Estimates for ideal, clean interfaces

Task: estimate the ML-estimated r²SCAN+rVV10 result for CuZn(110) bonded to TiSi-ended Ti5Si3(10−11) (remark: this method has passed no lab check, and failed one on pairs that react).
Answer: work of separation (WoS) 2.9 J/m^2

Q: What does ML-estimated r²SCAN+rVV10 give for the Ti2AlN(0001)/Mg2Si(111) interface (remark: this method failed a lab check: work of separation)?
A: The work of interfacial separation is 2.3 J/m^2.

Task: estimate the ML-estimated r²SCAN+rVV10 result for the PaAs2(001)/YSe(100) interface.
Answer: work of interfacial separation 1.62 J/m^2

Q: What does ML-estimated r²SCAN+rVV10 give for the TaB2(10-11)/Nb4N5(100) interface?
A: The work of interfacial separation is 2 J/m^2.

Q: What does ML-estimated r²SCAN+rVV10 give for P63/mmc Ti2GaC(0001) on P-3m1 Co2AlSi2(11-20)?
A: The work of interfacial separation is 4.45 J/m^2.

Q: What does ML-estimated r²SCAN+rVV10 give for P63/mmc Tc(10-11) on P6/mmm VB2(10-11)?
A: The work of interfacial separation is 4.61 J/m^2.

Q: What does ML-estimated r²SCAN+rVV10 give for the Nb3Sn(100)/Cs2SnCl6(100) interface (remark: this method failed a lab check: work of separation)?
A: The work of interfacial separation is 0.52 J/m^2.

Q: What does ML-estimated r²SCAN+rVV10 give for the Be(0001)/MgSiAs2(101) interface (remark: this method failed a lab check: work of separation)?
A: The work of interfacial separation is 1.03 J/m^2.

Task: estimate the ML-estimated r²SCAN+rVV10 result for Pm-3m VRh3(110) on P63/mmc Ru(0001).
Answer: work of interfacial separation 4.81 J/m^2

Task: estimate the ML-estimated r²SCAN+rVV10 result for the β-W(100)/Ti3InN(100) interface.
Answer: work of interfacial separation 4.78 J/m^2

Task: estimate the ML-estimated r²SCAN+rVV10 result for the TaB(111)/AgGaTe2(110) interface (remark: this method failed a lab check: work of separation).
Answer: work of interfacial separation 1.73 J/m^2

Q: What does ML-estimated r²SCAN+rVV10 give for Fm-3m Pb(111) on Fm-3m HgF2(111) (remark: this method failed a lab check: work of separation)?
A: The work of interfacial separation is 1.42 J/m^2.

Task: estimate the ML-estimated r²SCAN+rVV10 result for the Pd(110)/SrMg(100) interface.
Answer: work of interfacial separation 3.85 J/m^2

Task: estimate the ML-estimated r²SCAN+rVV10 result for the Pd7Se2(10-1)/PdCu3(100) interface.
Answer: work of interfacial separation 3.2 J/m^2

Q: What does ML-estimated r²SCAN+rVV10 give for Pca21 ZrO2(100) on Pnma LaYO3(001)?
A: The work of interfacial separation is 1.9 J/m^2.

Q: What does ML-estimated r²SCAN+rVV10 give for the Mo3Al2C(100)/Sr2NI(0001) interface (remark: this method failed a lab check: work of separation)?
A: The work of interfacial separation is 0.56 J/m^2.

Task: estimate the ML-estimated r²SCAN+rVV10 result for Fddd TiGe2(001) on P63/mmc MnTe(10-12) (remark: this method failed a lab check: work of separation).
Answer: work of interfacial separation 1.16 J/m^2

Task: estimate the ML-estimated r²SCAN+rVV10 result for Re(0001) bonded to NbSi2(0001) (remark: this method has passed no lab check, and failed one on pairs that react).
Answer: work of separation (WoS) 4.54 J/m^2

Q: What does ML-estimated r²SCAN+rVV10 give for Fd-3m LiZn(111) on Pnma SrTa2O6(101) (remark: this method failed a lab check: work of separation)?
A: The work of interfacial separation is 1.38 J/m^2.

Q: What does ML-estimated r²SCAN+rVV10 give for Sn(100) bonded to ScN(001) (remark: this method failed its lab check)?
A: The work of separation (WoS) is 0.76 J/m^2.

Task: estimate the ML-estimated r²SCAN+rVV10 result for the Pt2Si3(0001)/WSe2(0001) interface (remark: this method failed a lab check: work of separation).
Answer: work of interfacial separation 0.73 J/m^2

Task: estimate the ML-estimated r²SCAN+rVV10 result for the TmNiSb(110)/Sr2SnS4(100) interface.
Answer: work of interfacial separation 1.13 J/m^2

Q: What does ML-estimated r²SCAN+rVV10 give for the CuTe(001)/PdSb2(100) interface?
A: The work of interfacial separation is 0.36 J/m^2.

Task: estimate the ML-estimated r²SCAN+rVV10 result for Fm-3m SnTe(110) on R-3m Ca2PI(10-14).
Answer: work of interfacial separation 0.59 J/m^2